Surrogate-model predictions for real and hypothetical materials (not simulated directly)

Calculations on Na2BeS2 [Ibam] with ML-r²SCAN+rVV10 shifted to the HSE06 gap yield an ideal solar conversion efficiency of a 0.5 micron thick PV cell without phonon-assisted absorption of 0.0 %.